Machine-learning estimates, not calculations

Task: estimate the estimated HSE06 result for substitutional boron on the carbon sublattice paired with interstitial fluorine in 4H-SiC (remark: shallow levels aren't counted).
Answer: +1/0 charge-state transition energy above the VBM 0.87 eV

Task: estimate the ML-estimated HSE06 result for Mo at a Hf site paired with Sr on the Hf site in baddeleyite-type HfO2.
Answer: binding energy (positive if they attract) (between neutral defects) 4.6 eV

Q: What does ML-predicted HSE06 give for a nearest-neighbor pair of Sr in place of one Ga atom and a Be atom occupying a Ga site in wurtzite GaN in P63mc?
A: The binding energy in the neutral charge state is 1.27 eV.